A fitted model's guesses (not simulated directly):

Ni3Sb on Si(110); ML-r2SCAN with HSE06 band edges (remark: this method failed a lab check); electron barrier: 0.52 eV
rhombohedral CaY2Au4In (No. 166); ML-r2SCAN meta-GGA; plasma frequency: 4.01 eV
chalcopyrite ZnSiN2, Zn_i diffusion, ion charge: 2, path: the easiest; ML-r2SCAN on a learned potential's paths; migration barrier: 0.46 eV
rhombohedral WMo2C2 (No. 166); ML-GGA-PBEsol; resistivity at 300 K: 21.4 μΩ cm
tetragonal La2RhAu3Zn4 (No. 115); ML-r2SCAN meta-GGA; plasma frequency: 4.07 eV
hexagonal Lu2Fe12P7 (No. 174), (12-31) face; ML-GGA-PBEsol; surface energy: 2.46 J/m²
Cr3Ga4 (C2/m), neutral Cr vacancy, Cr-rich; ML-r2SCAN meta-GGA; defect formation energy: 0.61 eV
hexagonal Ba3Be3Sb2N2 (No. 194), (10-12) face; ML-r2SCAN+rVV10; surface energy: 0.81 J/m²
HfSiO4 covered by PtTl; ML-r2SCAN meta-GGA (remark: a learned potential made the glass; this method failed a lab check); effective work function: 4.26 eV
GaN(000-1) contacted by ErGa2; ML-r2SCAN with HSE06 band edges (remark: this method failed a lab check; 4f levels left out); electron barrier: 0.69 eV
CdBrCl (Cm); ML-r2SCAN+rVV10; hole mass: 1.92 m_e
ZrTe2(0001) on a Ba3SnO(110) substrate; ML-r2SCAN+rVV10 (remark: this method failed a lab check); work of separation: 1.01 J/m²